Rough figures, taken from calculations and perturbed at random

formula; symmetry; system; theory; remark; result
Si; -; substitutional Pt atom neighboring O at an interstitial site; approximate HSE; -; association energy for (Pt_{Si}–O_{i})^-1 formed from Pt_{Si}^-1 + O_{i}^0 (> 0 is attractive) 0.64 eV
monoclinic HfO2; P21/c; N on O's site next to a vacancy of O; approximate HSE; "the host may rearrange around N_O–v_O(+7); N_O–v_O(+7) may not be converged; N_O(+5) may not be converged"; association energy for (N_{O}–V_{O})^+7 formed from N_{O}^+5 + V_{O}^+2 (> 0 is attractive) -0.9 eV
α-quartz SiO2; P3221; P on Si's site next to Zr on Si's site; approximate HSE; -; association energy for neutral pair from neutral constituents (> 0 is attractive) 0.24 eV
Ge; -; substitutional S atom neighboring O at an interstitial site; approximate HSE; -; association energy for (S_{Ge}–O_{i})^0 formed from S_{Ge}^0 + O_{i}^0 (> 0 is attractive) 0.35 eV
GaN; -; Al atom occupying a Ga lattice site neighboring a C atom occupying a Ga lattice site; approximate HSE; -; association energy for neutral pair from neutral constituents (> 0 is attractive) 0.48 eV
HfZrO4; Pc; Ga on Hf's site next to a vacancy of O, an ordered alloy; approximate HSE; -; association energy for (Ga_{Hf}–V_{O})^-3 formed from Ga_{Hf}^-1 + V_{O}^-2 (> 0 is attractive) 1.49 eV
InGaZnO4; P2/m; Al atom occupying a Ga lattice site neighboring a N atom occupying an O lattice site, compositionally ordered alloy; approximate HSE; "Al_Ga–N_O(+4) has rearranged away from the named sites; Al_Ga–N_O(+4) may not be converged; N_O(+4) may not be converged"; association energy for (Al_{Ga}–N_{O})^+4 formed from Al_{Ga}^0 + N_{O}^+4 (> 0 is attractive) -0.19 eV
AlAs; -; Te atom occupying an As lattice site neighboring the Al vacancy; approximate HSE; v_Al can rearrange into a lower defect; association energy for neutral pair from neutral constituents (> 0 is attractive) 2.51 eV
wurtzite ZnO; P63mc; S on O's site next to Sn on Zn's site; approximate HSE; the host may rearrange around S_O(+2); association energy for Fermi energy at the valence band edge (> 0 is attractive) -0.12 eV
corundum (Al2O3); -; Ge atom occupying an Al lattice site neighboring a Hf atom occupying an Al lattice site; approximate HSE; -; association energy for (Ge_{Al}–Hf_{Al})^-1 formed from Ge_{Al}^-1 + Hf_{Al}^0 (> 0 is attractive) 1.18 eV
monoclinic ZrO2; -; Cl atom occupying an O lattice site neighboring a Ge atom occupying a Zr lattice site; approximate HSE; -; association energy for (Cl_{O}–Ge_{Zr})^-1 formed from Cl_{O}^+1 + Ge_{Zr}^-2 (> 0 is attractive) 0.85 eV
beta-Si3N4; P6_3/m; B atom occupying a Si lattice site neighboring a Mg atom occupying a Si lattice site; approximate HSE; -; association energy for (B_{Si}–Mg_{Si})^-2 formed from B_{Si}^-1 + Mg_{Si}^-1 (> 0 is attractive) 0.12 eV
ZnSe; -; Zn vacancy neighboring H at an interstitial site; approximate HSE; -; association energy for neutral pair from neutral constituents (> 0 is attractive) 3.11 eV
Si2N2O; Cmc2_1; Al atom occupying a Si lattice site neighboring the N vacancy; approximate HSE; "Al_Si–v_N can rearrange into a lower defect; v_N(0) can rearrange into a lower defect; v_N can rearrange into a lower defect"; association energy for (Al_{Si}–V_{N})^-1 formed from Al_{Si}^-1 + V_{N}^0 (> 0 is attractive) 0.36 eV
zinc-blende CdTe; F-43m; Ag on Cd's site next to Ga on Cd's site; approximate HSE; -; association energy for (Ag_{Cd}–Ga_{Cd})^0 formed from Ag_{Cd}^-1 + Ga_{Cd}^+1 (> 0 is attractive) 0.17 eV
h-BN; P63/mmc; B on N's site next to a vacancy of N; approximate HSE; -; association energy for Fermi energy at mid-gap (> 0 is attractive) 1.26 eV
diamond (C); -; substitutional B atom neighboring a substitutional Ge atom; approximate HSE; -; association energy for (B_{C}–Ge_{C})^-1 formed from B_{C}^-1 + Ge_{C}^0 (> 0 is attractive) -0.86 eV
cubic Y2O3; Ia-3; vacancy of O next to a vacancy of Y; approximate HSE; -; association energy for (V_{O}–V_{Y})^-1 formed from V_{O}^+2 + V_{Y}^-3 (> 0 is attractive) 2.55 eV
cubic CaF2; -; Y atom occupying a Ca lattice site neighboring H at an interstitial site; approximate HSE; -; association energy for (Y_{Ca}–H_{i})^0 formed from Y_{Ca}^+1 + H_{i}^-1 (> 0 is attractive) 0.95 eV
rhombohedral LaAlO3; R-3c; Si on Al's site next to a vacancy of O; approximate HSE; -; association energy for (Si_{Al}–V_{O})^+1 formed from Si_{Al}^+1 + V_{O}^0 (> 0 is attractive) 0.01 eV
A-La2O3; -; Al atom occupying a La lattice site neighboring the O vacancy; approximate HSE; -; association energy for (Al_{La}–V_{O})^0 formed from Al_{La}^0 + V_{O}^0 (> 0 is attractive) 0.25 eV